{"formula": "SrCoO3", "sg": "Pna21", "xc": "ML-r2SCAN+rVV10 and r2SCAN", "electron Fröhlich parameter αe": 6}